ML estimates

With ML-r²SCAN+rVV10, we obtain for 1L-SnSe2 on a Pt (110) electrode a Wad (unrelaxed) of 2.6 J/m2. With ML-r²SCAN+rVV10, we obtain for 1L-ZrSe3 on a Pd (110) electrode a Wad (unrelaxed) of 2.0 J/m2.